Estimates, from a fitted model

# ML-estimated bulk modulus K [GPa]; ML-estimated θ_D [K]; ML-estimated total thermal conductivity [W/m·K]; ML-estimated melting point [K]; ML-estimated volume per atom [Å^3]
Ti6AgSiAu4 = 150 281 11.4 1658 16.6
Tb₂TiFeN₆ = 166 471 4.76 1756 11.9
GaP₃ = 66 368 5.8 1039 17.9
Ni15Si4 = 207 423 23.1 1499 10.8
MoSi = 224 598 24.8 2253 14.0
KAlTe₂ = 20.0 172 1.21 1122 32
Mn₀.₉₄Fe₀.₀₆CoGe = 122 379 5.4 1278 12.9
Co5Ge0.29P0.71K2 = 53 255 7.2 1122 18.6